Surrogate-model predictions

L21 Co2FeAl(111) deposited on hexagonal FeSn(0001) by estimated r²SCAN+rVV10 -> interfacial work of separation 4.22 J/m2
orthorhombic Ru5Si3(010) deposited on tetragonal CoSn2(100) by estimated r²SCAN+rVV10 -> interfacial work of separation 2.47 J/m2
cubic PbSe(111) deposited on cubic K2O(111) by estimated r²SCAN+rVV10 -> interfacial work of separation 0.87 J/m2
cubic PtSn2(110) deposited on TiO2(110) (P42/mnm) by estimated r²SCAN+rVV10 (remark: this method failed a lab check: work of separation) -> interfacial work of separation 0.56 J/m2
orthorhombic ScGe2(010) deposited on rhombohedral Ni3Se2(10-11) by estimated r²SCAN+rVV10 -> interfacial work of separation 1.89 J/m2
rock-salt MgO(100) deposited on hexagonal AgCoO2(0001) by estimated r²SCAN+rVV10 -> interfacial work of separation 0.8 J/m2
hexagonal PbI2(0001) deposited on orthorhombic As2SO6(001) by estimated r²SCAN+rVV10 -> interfacial work of separation 0.16 J/m2
hexagonal YCu5(10-10) deposited on hexagonal BeO(10-10) by estimated r²SCAN+rVV10 (remark: this method failed a lab check: work of separation) -> interfacial work of separation 1.19 J/m2